Machine-learning estimates, not calculations

A complex of iron at an aluminum site and a hydrogen atom at an interstitial site in wurtzite AlN was studied in surrogate HSE06, where its pair binding energy for a Fermi level at the conduction band's bottom equals -0.21 eV.
A Ni interstitial beside Al substituting for Si in 4H-SiC [P63mc] was studied in estimated HSE06, where its binding energy of the pair in charge state 0 equals 0.88 eV.
The Al_Hf-Zn_Zr complex in Hf0.5Zr0.5O2 in hafnia's polar orthorhombic form, with Hf and Zr in alternate (001) planes was studied in ML-estimated HSE06, where its pair binding energy (Al_Hf(-1) + Zn_Zr(-2) → Al_Hf–Zn_Zr(-3)) equals 0.01 eV.
Within ML-predicted HSE06, a complex of Lu replacing a Zn atom and Si substituting for Zn in wurtzite ZnO is found to have a binding energy (positive if they attract) (Lu_Zn(+1) + Si_Zn(+2) → Lu_Zn–Si_Zn(+3)) of -0.89 eV.
Substitutional Pd on the Ge sublattice beside C in place of one Ge atom in diamond-cubic Ge [Fd-3m] was studied in estimated HSE06, where its defect-pair binding energy for C_Ge(0) + Pd_Ge(-2) → C_Ge–Pd_Ge(-2) equals 0.29 eV.
Y migration by the interstitial mechanism in HfSiO4 [I41/amd] (zircon-type, charge +3) was studied in surrogate r2SCAN, where its migration barrier equals 1.12 eV.
A vacant B site adjacent to an interstitial F atom in BN [F-43m] was studied in surrogate HSE06 (remark: shallow levels aren't counted), where its thermodynamic charge transition level (0/-1) from the valence band equals 2.35 eV.
Zn in interstitial configuration, q = 0 in Si3N4 (β-phase) was studied in surrogate r2SCAN, where its hopping barrier for long-range diffusion equals 0.09 eV.
Zr(i)(+4) in BAs [F-43m] (zinc-blende) was studied in estimated HSE06, where its migration barrier equals 2.85 eV.
Within estimated r2SCAN, interstitial Pt atoms in charge state +2 in ZnTe [F-43m] (zinc-blende) is found to have a migration barrier of 0.79 eV.
Within ML-HSE06, the Cr_i-O_i complex in α-quartz SiO2 is found to have a binding energy (positive if they attract) (between neutral defects) of 4.2 eV.
Within ML-predicted r2SCAN, P migration by the vacancy mechanism in Y2O3 [Ia-3] (bixbyite, on O's site, paired with a vacancy of O, charge +1) is found to have a migration barrier of 2.01 eV.